- InAgCdF<sub>6</sub> [P4<sub>2</sub>nm, no. 102]: ML-DFT-r2SCAN static k value 6.46
- Pt<sub>3</sub>Sn(111) in contact with rutile-structured TiO<sub>2</sub>(110): ML-r2SCAN+rVV10 with HSE06 band edges Schottky barrier to the conduction band 0.59 eV
- tetragonal InSbTe<sub>3</sub> [P-42<sub>1</sub>m, tetragonal], interstitial antimony diffusion, ion charge: 3, path: the easiest: ML-r2SCAN+rVV10 on a learned potential's paths migration barrier E<sub>m</sub> 0.50 eV
- RbZnP [P63/mmc]: ML-r2SCAN+rVV10 direction-averaged phonon thermal conductivity of the isotopically pure crystal at 300 K from the Boltzmann transport equation with r2SCAN 5.7 W/mK
- Ge<sub>21</sub>In<sub>8</sub>Se<sub>11</sub>Te<sub>60</sub> glass: ML-r2SCAN+rVV10 (remark: a learned potential made the glass) E<sub>form</sub> -0.05 eV atom⁻¹
- cubic Pd [Fm-3m, cubic], Ru as a dilute alloying solute: ML-DFT-r2SCAN dissolution energy from the elemental solute 0.49 eV
- rhombohedral AlCuO<sub>2</sub> [R-3m, rhombohedral], temperature: 300: ML-DFT-r2SCAN direction-averaged phonon thermal conductivity of the isotopically pure crystal at 300 K from the Boltzmann transport equation with r2SCAN 64 W/mK
- La4GeSb2Se [I41md]: ML-r2SCAN+rVV10 plasma energy ħω_p 1.25 eV
- Zn<sub>0.68</sub>Si<sub>0.2</sub>Hf<sub>0.12</sub>O<sub>1.32</sub> glass: ML-DFT-r2SCAN (remark: a learned potential made the glass) ε<sub>s</sub> 11.6
- tetragonal Cu<sub>2</sub>PdSn<sub>2</sub> (001) [P4/nmm, tetragonal]: an ML model of the study of adsorption in HSE06+D4 (starting from r2SCAN+rVV10's structures) C* adsorption energy ΔE<sub>ads</sub> (hybrid DFT, HSE06+D4) 4.24 eV
- monolayer PtSe2 on Ru(11-20): ML-r2SCAN+rVV10 with HSE06 band edges (remark: this method failed a lab check) Schottky barrier to the conduction band 1.53 eV
- V<sub>2</sub>C on top of ZnO(10-10): ML-r2SCAN with HSE06 band edges (remark: this method failed a lab check) Schottky barrier to the conduction band -0.11 eV
- rhombohedral PaRbSb<sub>2</sub> [R-3m, rhombohedral]: an ML model of an optimally tuned hybrid with spin-orbit coupling predicted VBM–CBM gap 1.24 eV
- tetragonal Ba<sub>2</sub>CoP [I4/mcm, tetragonal]: ML-DFT-r2SCAN bulk modulus K 28.6 GPa
- B<sub>0.41</sub>Zn<sub>0.3</sub>Al<sub>0.29</sub>O<sub>1.35</sub> glass: ML-DFT-r2SCAN (remark: a learned potential made the glass) ε<sub>s</sub> 7.47
- MgGe4Sn3O12 [I4mm]: ML-DFT-HSE06 predicted VBM–CBM gap 2.77 eV